| crystal | symmetry | case | method | remark | result |
|---|---|---|---|---|---|
| CaLa₄Pb₂GeBi | No. 12 | - | ML-r2SCAN, quasi-harmonic to first order | - | mean linear thermal expansion at 300 K by r2SCAN 12.1 10⁻⁶/K |
| CH₅FO₄AsSc | No. 19 | - | ML-r2SCAN+rVV10 | - | hole mass 6.3 m_e |
| tetragonal zirconium germanate (112) covered by cubic LuIr₂(110) | - | - | ML-r2SCAN+rVV10 | this method failed a lab check | work of separation 2.93 J/m² |
| PdWZr₂ | No. 225 | (110) surface plane | an ML model of the study of adsorption in HSE06 (starting from r2SCAN's structures) | - | adsorption energy of CO by HSE06 -2.85 eV |
| crystalline PtRu in contact with zirconia | - | - | ML-r²SCAN | a learned potential made the glass; this method failed a lab check | effective work function 4.92 eV |
| In₂ZnTeSe₃ | No. 1 | F_Te center | ML-HSE | further charges may be stable | transition level above valence band (0/-1) 1.24 eV |
| La2Pd2In | Immm | - | ML-r2SCAN+rVV10 | - | bulk modulus 81 GPa |
| aluminum nitride (101̄0) contacted by BeAu | - | - | ML-r²SCAN | - | interface energy 1.43 J/m² |
| amorphous silicon magnesium boron lanthanum oxide (Si₀.₇₅Mg₀.₀₉B₀.₀₉La₀.₀₇O₁.₈₃) | - | - | ML-r2SCAN with HSE06's shift | a learned potential made the glass; this method failed a lab check | estimated Tauc gap 6.77 eV |
| BiBr2F | C2/m | - | ML-r2SCAN+rVV10 | without LO-TO splitting | top optical phonon 339 cm-1 |
| V₈ScBi₇O₃₂ | No. 1 | - | ML-HSE | - | estimated band gap 3.76 eV |
| hexagonal boron nitride (0001)/orthorhombic LaAsTe(001) interface | - | - | ML-r2SCAN+rVV10 with HSE06 band edges | - | valence offset (film less substrate) -3.01 eV |
| hexagonal lutetium(0001) covered by rhombohedral calcium stannate (0001) | - | - | ML-r2SCAN+rVV10 | this method failed a lab check | work of separation 2.60 J/m² |
| Ni₃Cu₃SrLiO₁₂ | No. 148 | - | ML-r2SCAN+U | - | shear modulus 83 GPa |
| Ca₅SrBa | No. 15 | (101) surface plane | ML-r²SCAN | - | work function 2.70 eV |
| amorphous Se-Ge-S (16 at.% Ge and 7 at.% S, balance Se) | - | - | ML-r2SCAN+rVV10 | a learned potential made the glass | formation energy -0.05 eV/atom |
| junction between β-Al₀.₂₅In₀.₅Ga₁.₂₅O₃ and β-Ga₀.₇₅Al₁.₂₅O₃ grown on β-Al₀.₂₅Ga₁.₇₅O₃(2̄01) | - | - | an ML model of a dielectric-dependent hybrid + SOC | this method failed a lab check | hole barrier from the first layer into the second 0.67 eV |
| Ba2Ni4Sb3As | P-4m2 | - | ML-r²SCAN | - | plasma frequency 3.69 eV |
| La6HgGe2S14 | P3 | (01-11) surface | ML-r²SCAN | - | surface energy 0.61 J/m2 |
| Si2BAs | Pna21 | - | ML-r²SCAN | without LO-TO splitting | top optical phonon 727 cm-1 |
| In0.1875Al0.8125Sb/Al0.1875Ga0.8125Sb on GaSb(001) | - | - | ML-HSE06 + SOC | this method failed a lab check | hole barrier from the first layer into the second -0.21 eV |
| Tm2ZnS4 | Pnma | - | ML-r²SCAN | - | mean electron mass 0.68 m_e |
| ZnCuRhLa | No. 10 | (101̄) surface plane | ML-r²SCAN | - | adsorption energy of CO by r2SCAN -1.85 eV |
| nickel(111) coating on hafnium germanate (112) | - | - | ML-r2SCAN+rVV10 with HSE06 band edges | - | electron barrier 2.89 eV |